Estimates, from a fitted model

Columns: ML-estimated energy gap [eV]; ML-estimated Young's modulus [GPa]; ML-estimated melting point T_m [K]; ML-estimated enthalpy of formation [eV per atom]; ML-estimated bulk modulus [GPa]
Ag2S2SiTe, 1.99 39.6 945 -0.37 50
DyHo3S6, 2.23 94 1895 -2.34 80
Ba3Sn1.13Bi1.87Se8, 1.01 49.9 1240 -1.20 39.2
Tb0.1Nd0.9PO4, 7.51 145 1738 -3.39 132
GaNa3Te3 (#14), 2.07 21.2 859 -0.87 18.4
GeO6Ta2, 2.94 177 1680 -2.68 142
KLuS4Si, 3.62 40.9 1358 -1.62 29.8
Li2HfWO6, 3.89 183 1717 -2.78 125
NaO2Sm, 5.39 130 2156 -3.03 86
NaZn3.96Mg0.04P3, 1.46 72 1229 -0.40 53
Zr0.06Fe0.94S3, 0.98 94 1094 -0.48 53
Co0.75Ba0.25Cr2O6, 1.15 71 1158 -1.87 54
BI2O3RbZn2, 5.34 31.6 1052 -1.83 25.3
W0.9Te0.1Se2, 1.42 77 1482 -0.54 46.2
Cs4Ge3O17Y6, 5.13 120 1882 -3.00 92
ZnIn2Se1.2Te2.8, 1.51 45.4 1159 -0.54 33.6